{"compound": "potassium plumbate (K2PbO3)", "space_group": "Cmc2_1", "system": "at 300 K", "method": "ML-r²SCAN", "isotopically pure lattice thermal conductivity [W/(m K)]": 1.77}
{"compound": "1L-TiS3/HfN(100) interface", "method": "ML-r2SCAN+rVV10", "unrelaxed work of separation [J/m²]": 3.55}